Learned estimates of DFT results for possibly hypothetical materials.

With ML-DFT (r2SCAN), we obtain for indium orthoarsenate (InAsO4) (P3121) (remark: without LO-TO splitting) a maximum zone-center phonon frequency (no LO-TO splitting) of 926 1/cm.
Calculations on a neutral O vacancy in PbBi2O4 (Pnma) (O-rich) with ML-DFT (r2SCAN) yield a formation energy E_f of 3.04 eV.
With ML-DFT (r2SCAN), we obtain for a C21H24O11(1-12) slab (P1) (from the bulk band edges) an ionization potential (IP) of 5.94 eV.
With ML-r²SCAN with HSE06 band edges, we obtain for the W vacancy in barium calcium tungsten oxide (Ba2CaWO6) (C2/m) (at the allowed chemical potentials that minimize its formation energy) (remark: further charges may be stable) a ΔHf (EF = E_VBM + Eg/2) of 6.19 eV.
With ML-DFT (r2SCAN), we obtain for RhTe2 (Pa-3) a bulk resistivity at room temperature of 50 μΩ-cm.
With an ML model of the study of a defect (r²SCAN+rVV10, against HSE06's band edges, with one trapped carrier's self-interaction removed), we obtain for Mg replacing Al in Al2SeTe2 (Cc) (remark: further charges may be stable) a defect formation energy at mid-gap under the most favorable growth conditions of 0.33 eV.
With ML-r²SCAN and r²SCAN+rVV10, we obtain for AcBa6Bi6Mg6Sb3 (C2) a static dielectric constant ε0 of 18.6.
Calculations on a CaMgNi9O16(112) slab (Pmmm) with ML-DFT (r2SCAN) yield an E_vac − EF of 5.54 eV.
With ML-hybrid DFT (HSE06), we obtain for HfK6NaNbSe8 (Amm2) a predicted band gap Eg of 2.54 eV.
With ML-r²SCAN+rVV10, we obtain for P63mc AlN(10-10) on Pnma BeAl2O4(010) (remark: this method failed a lab check) an interfacial work of separation of 2.02 J/m^2.
With ML-PBEsol+U, we obtain for CuF20Fe4Zn3 (P21) a static dielectric constant ε0 of 8.3.
With ML-DFT (r2SCAN), we obtain for the neutral Fe vacancy in Co4FeIr (P-6m2) (Fe-rich chemical potentials) a formation energy E_f of 1.65 eV.
With an ML model of a dielectric-dependent hybrid + spin-orbit coupling, we obtain for a β-Al0.25Ga1.75O3/β-Ga2O3 heterostructure (substrate: β-Al0.75Ga1.25O3(001)) (remark: this method failed a lab check) a conduction band offset of β-Ga2O3 with respect to β-Al0.25Ga1.75O3 of -0.20 eV.
Calculations on the interchange of one Ni atom and one Ge atom in Ge4Ni3 (R-3m) (charge: 0) with ML-DFT (r2SCAN) yield a formation energy of a close antisite pair of 1.59 eV.
With ML-r²SCAN+rVV10, we obtain for 2L-ZrTeSe4 (remark: this method failed a lab check) a work of adhesion of 0.274 J/m^2.
With ML-DFT (r2SCAN), we obtain for TaNiGe (Pnma) a plasma frequency of 2.89 eV.